Values estimated by a neural network for known or invented materials (not calculations):

Crystal; Space group; System; Theory; Remark; Result
Sr₂RuSbO₆; I4/m; at T = 300 K; ML-r²SCAN; -; median mean free path of heat-carrying phonons 10.3 nm
MgIn2Se2S2; Imma; -; ML-r²SCAN with spin–orbit coupling; -; CB spin-splitting coefficient α 0.0000 eV Å
Cs₂Be₃Se₄; Ibam; -; ML-HSE06; -; predicted smallest direct gap including spin–orbit coupling (SOC) 3.68 eV
SrCaTa₄Ni₆O₁₈; C2/c; -; ML-r²SCAN; -; mean energy of the longitudinal polar phonons 65.7 meV
RhHf₂N₂; I4/mmm; -; ML-r²SCAN; -; DOS at EF 0.249 per eV per atom
Pr₂Co₇B₃; P6/mmm; -; ML-r²SCAN; -; reflectance at 650 nm 58.0 %
HgCdTe (43.75% Hg)/Zn₀.₁₈₇₅Mg₀.₈₁₂₅Se₀.₁₂₅Te₀.₈₇₅, (110) orientation, at the in-plane lattice constant of CdSe₀.₀₆₂₅Te₀.₉₃₇₅; -; -; ML-HSE06 with spin–orbit coupling; -; predicted bandgap of Zn₀.₁₈₇₅Mg₀.₈₁₂₅Se₀.₁₂₅Te₀.₈₇₅ 2.27 eV
MgEr on β-Ga2O3(-201); -; -; ML-r²SCAN with HSE06 band edges; "this method failed a lab check; 4f levels left out"; φBp 4.47 eV
Y₂HfAl₂; R3m; -; ML-r²SCAN; -; elastic constant C44 54.5 GPa
AcAuAsH; P3m1; -; ML-r²SCAN shifted to the HSE06 gap; -; long-wavelength birefringence 0.260
Ti₅NbRh₄; P4/mmm; -; ML-r²SCAN; -; absorption cross section per unit volume of a small sphere in water from 700 to 1350 nm 4.93 μm²/μm³
WMnFeAl; F4̄3m; -; ML-r²SCAN; -; magnetization 0.003 T